Formula	Symmetry	Theory	Birefringence at long wavelengths
PbNi(SO4)2	C2/m	ML-r2SCAN+U shifted to the HSE06 gap	0.027
C30H22F10N2O4	P-1	ML-r2SCAN+rVV10 shifted to the HSE06 gap	0.38
Ca6V6ZnS2O26	P1	ML-r2SCAN shifted to the HSE06 gap	0.094
RbSbSnBr6	P312	ML-r2SCAN+rVV10 shifted to the HSE06 gap	0.0270
K15Rh6WO3F36	Pna2_1	ML-r2SCAN shifted to the HSE06 gap	0.118
Ra3InGe3Cl13	C2/m	ML-r2SCAN+rVV10 shifted to the HSE06 gap	0.058
C26H18Ag2Cl2PdN4O6S2	P-1	ML-r2SCAN+rVV10 shifted to the HSE06 gap	0.37
K3NaPa2Se6	C2/m	ML-r2SCAN+rVV10 shifted to the HSE06 gap	0.117